Estimates from a network trained on simulations for real and hypothetical materials:

| Formula | Symmetry | Theory | ρλ product along the best axis [×10⁻¹⁶ Ω m²] |
|---|---|---|---|
| Sr6Ca3Si6AgPd2 | P3m1, trigonal | ML-r2SCAN meta-GGA | 25.6 |
| YbZr2Te4 | P2/m, monoclinic | ML-r²SCAN+rVV10 | 23.4 |
| PtNiAs | Imma, orthorhombic | ML-r2SCAN meta-GGA | 11.1 |
| Pt2AuZn | P4/mmm, tetragonal | ML-r2SCAN meta-GGA | 8.3 |
| Sr7Bi3N2 | Cmmm, orthorhombic | ML-r²SCAN+rVV10 | 33.4 |
| CsTiFePd3Se6 | P21/m, monoclinic | ML-r²SCAN+rVV10 | 38.3 |
| La8As3N4 | C2/m, monoclinic | ML-r²SCAN+rVV10 | 33.8 |
| TaCu2Zn | P4/mmm, tetragonal | ML-r2SCAN meta-GGA | 6.47 |
| ScPt2CrGa2 | P-3m1, trigonal | ML-r2SCAN meta-GGA | 13.7 |
| K5Cu2Sn | Cm | ML-r2SCAN meta-GGA | 37.3 |
| Zr5In2Ge | I4/mcm, tetragonal | ML-r2SCAN meta-GGA | 20.6 |
| Hf5TaFe6 | Cmmm, orthorhombic | ML-r2SCAN meta-GGA | 15.2 |
| Ca9Ag24Pd2Pt | Imm2 | ML-r2SCAN meta-GGA | 16.4 |
| Ti2Nb4C3S3 | C2/c, monoclinic | ML-r2SCAN meta-GGA | 13.9 |
| Mn2TeSe3 | Immm | ML-r2SCAN meta-GGA | 20.6 |
| Sr2CaPt3Bi4 | Pmma, orthorhombic | ML-r²SCAN+rVV10 | 23.9 |